# Output of a DFT surrogate for materials that may not exist (not first-principles results)

Calculations on the indium phosphide/AlGaAs (Al fraction 0.8125) heterojunction, pseudomorphic on InP(110) with ML-HSE06 + SOC (remark: this method failed a lab check) yield an electron barrier from the first layer into the second of 0.45 eV.
With ML-r2SCAN, we obtain for VAsO₅ (space group P1) an electronic permittivity of 4.08.
Calculations on the NaTa₀.₅Nb₀.₅O₃/lanthanum scandate heterojunction, pseudomorphic on YInO₃(001) with an ML model of a dielectric-dependent hybrid + SOC (remark: this method failed a lab check) yield a hole barrier from the first layer into the second of 0.10 eV.
Calculations on MgAu2S2 (space group P-43m) with ML-r2SCAN yield an electronic permittivity by r2SCAN of 6.05.
Calculations on Ni and Au on each other's sites in In2Ni5Pd42Au4 (space group Amm2) (charge: 0) with ML-r2SCAN yield an energy to exchange two nearby atoms of -0.10 eV.
Calculations on a BeCo/silicon(111) Schottky contact, with segregated Cl with ML-r2SCAN yield an interface energy of -0.47 J/m².
Calculations on orthorhombic lanthanum yttrium oxide (110) contacted by cubic scandium antimonide (100) with ML-r²SCAN+rVV10 with HSE06 band edges (remark: this method failed a lab check) yield an electron barrier of 2.86 eV.
Calculations on TaV5C4 (space group C2/m) with ML-r2SCAN yield a formation energy of -0.54 eV per atom.
With ML-r2SCAN, we obtain for the (11-23) surface of CoBi (space group P63/mmc) a surface energy of 0.72 J/m².
With ML-r2SCAN, we obtain for Li4Ca3Si2P6 (space group C2/m) an electronic permittivity by r2SCAN of 7.69.
With ML-r2SCAN, we obtain for the Sc₄Bi₂N (100) surface (space group I4/mmm) an adsorption energy of F by r2SCAN of -3.14 eV.
Calculations on Mg₃SeO₆ (space group P1) with ML-HSE06 yield a formation energy of -1.97 eV per atom.